Estimates, from a fitted model

Columns: ML-estimated bulk modulus B [GPa]; ML-estimated shear modulus [GPa]
La5Mg2TaSi2O16: 140 69
Hf<sub>3</sub>VFe<sub>8</sub>: 180 83
FeCoO<sub>3</sub>: 223 91
Tl1.9Rb0.1CrO4: 41.3 19.5
Rh<sub>4</sub>Os: 289 166
Er<sub>4</sub>Ge<sub>11</sub>C<sub>2</sub>N<sub>16</sub>: 130 75
Mg16Si3Se14S8: 53 26.5
CdTa2F12: 26.3 16.3
Cd<sub>2</sub>SeS<sub>3</sub>F<sub>2</sub>: 36.7 15.5
Nb0.39W0.61: 256 105
Sr<sub>2</sub>YbLiF<sub>8</sub>: 70 34.4
Bi0.6Ca0.4YO3: 108 52
AlSnRuO: 135 55
Si0.92Ge0.08B0.015C1.017: 210 179
TaMn<sub>2</sub>Te<sub>3</sub>S<sub>2</sub>: 31.6 18.2
In4SiC4: 104 55
BaFe2As1.66P0.34: 72 43.5
IrIn<sub>2.9</sub>Zn<sub>0.1</sub>: 97 47.1
S4Ge5: 28.8 19.3
Mg<sub>0.6</sub>Ba<sub>0.4</sub>F<sub>2</sub>: 63 35.1
Rb<sub>2</sub>Mo<sub>7</sub>O<sub>22</sub> (Pbam): 47.4 28.6
BeSb<sub>2</sub>: 57 35.8
MgAu2C4N4: 19.8 12.5
Zn<sub>3</sub>Ga<sub>4</sub>C<sub>12</sub>N<sub>14</sub>: 27.2 7.4
Al<sub>0.5</sub>Pt<sub>3.5</sub>: 273 74
BaTe<sub>8</sub>Mo<sub>6</sub>: 44.1 23.0
Na<sub>6</sub>WN<sub>4</sub>: 50.0 26.4
Zn0.592Sr0.148Fe0.18Mg0.08Al1.99O4: 206 100
Al<sub>2</sub>CrF<sub>9</sub>: 67 59
Mg(GaO)<sub>6</sub>: 114 50
I<sub>1.2</sub>C<sub>1.8</sub>BrF<sub>2</sub>: 8.5 4.52
Ge<sub>4</sub>Pt<sub>5</sub>: 174 51